Estimates, from a fitted model

Columns: ML-estimated band gap [eV]; ML-estimated Debye temperature [kelvin]
AgGa0.43In0.57Se2 | 1.5, 181
Cr<sub>0.4</sub>Mo<sub>0.6</sub>CdO<sub>4</sub> | 3.0, 309
Mg0.16Mn0.84GeO2 | 2.6, 389
Sr2SmInO5 | 4.1, 376
BaAlS<sub>3</sub> | 3.6, 244
In<sub>0.9</sub>Ga<sub>0.1</sub>As<sub>0.3</sub>P<sub>0.7</sub> | 1.2, 289
Li2.7As0.64Se0.36 | 2.2, 446
Sr3Ga3As5 | 0.9, 265
Al<sub>0.9</sub>In<sub>0.1</sub>N (Fm-3m, no. 225) | 5.1, 856
Tl2SbAlTe4 | 0.73, 130
Mn<sub>3</sub>Si<sub>3</sub>H<sub>4</sub>C | 1.6, 573
Rb<sub>2</sub>In<sub>2</sub>P<sub>2</sub>S<sub>9</sub> | 3.0, 205
silver chromium erbium telluride AgCr₄ErTe₈ | 0.21, 183
ReTaOF<sub>10</sub> | 3.8, 183
Fm3̄m Cs₃PrCl₅.₉₄Br₀.₀₆ | 6.3, 139
Rb2V3O8 | 0.8, 292
AlCdInS4 | 3.2, 256
EuMn(AsO4)2 | 2.5, 366
PbAu<sub>2</sub>S<sub>2</sub> | 1.7, 120
K<sub>2.97</sub>Ta<sub>2</sub>Tl<sub>0.03</sub>AsSe<sub>11</sub> (Cc, no. 9) | 1.6, 159
Sr(InSe<sub>2</sub>)<sub>2</sub> | 2.4, 196
ScTlSe<sub>1.6</sub>S<sub>0.4</sub> | 1.0, 210
LiO<sub>2</sub>Tl (P2<sub>1</sub>/c, no. 14) | 2.4, 299
Ag0.9Li0.1Br | 2.5, 138